All results below come from a machine-learned surrogate that estimates what the named method would give; none is a calculation or measurement. Some random noise has been added.

The surrogate r²SCAN functional places the segregation energy (negative when the best interface site is more stable than a site inside the semiconductor) for a single vanadium interstitial at the Si(001) face beneath a layer of V2C (remark: an idealized interface) at -2.47 eV.
Note that the surrogate r²SCAN segregation energy per dopant atom for an interface between HfGe2 and Si(110) containing a substitutional indium atom (remark: an idealized interface) is about -1.73 eV.
With surrogate r²SCAN, the segregation energy for an interface between ZrSi and Ge(001) containing an interstitial oxygen atom (remark: an idealized interface) is -2.3 eV.
In the surrogate r²SCAN description of a single sodium interstitial where TiRh3 meets Si(001) (remark: an idealized interface), the minimum segregation energy (interface minus semiconductor interior, at the most favourable site) is -2.67 eV.
Surrogate r²SCAN puts the solute segregation energy (energy with the dopant at its preferred interface site less that with it in the semiconductor) for sulfur occupying one Si site where WNi4 (relaxed from COD 1523560) meets Si(111) (remark: an idealized interface) at about -1.71 eV.
The surrogate r²SCAN value of the segregation energy per atom (most stable interface position minus a position inside the semiconductor) for one magnesium atom in place of a host Ge atom at the junction of CoSi2 and Ge(110) (remark: an idealized interface) is about -2.03 eV.
Within the surrogate r²SCAN approximation, the dopant segregation energy for a substitutional germanium atom in the interfacial region of Rh3Se8/Si(001) (remark: an idealized interface) takes the value about 0.05 eV.
With surrogate r²SCAN, the interfacial dopant segregation energy for silver at an interstitial site at the buried interface of amorphous Si0.6Ca0.4O1.16N0.29-covered SiGe(001) (remark: an idealized interface; a learned potential made the glass) is -2.0 eV.
If surrogate r²SCAN is used for the ScGe/SiGe(001) heterointerface hosting a single hafnium interstitial (remark: an idealized interface), the resulting segregation energy (dopant energy at the best interface site minus that inside the semiconductor) is -1.21 eV.
Our surrogate r²SCAN estimate of the solute segregation energy (energy with the dopant at its preferred interface site less that with it in the semiconductor) for the C_Si substitutional defect at the buried interface of In-covered Si(110) (remark: an idealized interface) is -0.53 eV.
The surrogate r²SCAN functional places the dopant segregation energy (best interface site relative to the semiconductor interior, negative if the interface is preferred) for a single platinum interstitial at the plane of contact between TiNi2Ga and Si(111) (remark: an idealized interface) at -0.85 eV.
